Surrogate-model predictions

- TiAl₃ (112) with a Ni₃Si (110) overlayer: ML-estimated r2SCAN+rVV10 work of separation per unit area 4.56 J m⁻²
- Ba₃TiS₅ (001) with a BaNb₄O₆ (001) overlayer: ML-estimated r2SCAN+rVV10 (remark: this method failed a lab check: work of separation) work of separation per unit area 0.92 J m⁻²
- I-42m Cu2ZnSiTe4(110) on P21/c Pb2O3(10-1): ML-estimated r2SCAN+rVV10 work of separation per unit area 0.65 J m⁻²
- TaN (101̄1) (P6̄m2) with an Ag (111) overlayer: ML-estimated r2SCAN+rVV10 work of separation per unit area 2.87 J m⁻²
- La₂O₂Te (103) with a Pt (110) overlayer: ML-estimated r2SCAN+rVV10 (remark: this method failed a lab check: work of separation) work of separation per unit area 2.07 J m⁻²
- P6/mmm NbB2(10-11) on Cmcm ZrSi(111): ML-estimated r2SCAN+rVV10 work of separation per unit area 2.9 J m⁻²
- TiIr₃ (100) with a Li (100) overlayer: ML-estimated r2SCAN+rVV10 work of separation per unit area 3.37 J m⁻²
- Pm-3m HfRu(110) on Fm-3m SrSe(100): ML-estimated r2SCAN+rVV10 (remark: this method failed a lab check: work of separation) work of separation per unit area 1.11 J m⁻²
- LiO (0001) with a 4H SiC (0001)B overlayer: ML-estimated r2SCAN+rVV10 work of separation per unit area 4.03 J m⁻²
- Pd₃Sn (111) with a Mn₅Ge₃ (101̄0) overlayer: ML-estimated r2SCAN+rVV10 work of separation per unit area 2.5 J m⁻²
- MgF₂ (110) with a bcc W (100) overlayer: ML-estimated r2SCAN+rVV10 (remark: this method failed a lab check: work of separation) work of separation per unit area 1.14 J m⁻²
- Ba₂Nb₅O₉ (001) with a CoGe (001) overlayer: ML-estimated r2SCAN+rVV10 work of separation per unit area 2.01 J m⁻²